crystal	symmetry	theory	cohesion energy [eV atom⁻¹]
SrAl(BO3)F2	P-62c	ML-r2SCAN	6.16
KSr5Ge5N2	Pmmn	ML-r2SCAN	3.66
NaSbSi2Se6	P-31c	ML-r2SCAN+rVV10	3.56
Hf2Ga3Mo	C2/m	ML-r2SCAN	4.90
ZnAl3PTe4	P1	ML-r2SCAN	3.30
Ce2Hf6Ta4N11	Pm	ML-r2SCAN	7.35
LiBa5Y4O15	I4/mmm	ML-r2SCAN	5.66
LiCo5S8	Pmm2	ML-r2SCAN	4.07
Ba2Pd4Sb3Te	P-4m2	ML-r2SCAN	3.92
GaTiTaO6	Pna21	ML-r2SCAN+rVV10	6.66
Na6TaVTe8	P-4m2	ML-r2SCAN	3.08
Mn2Ag5Au	Pbam	ML-r2SCAN	3.09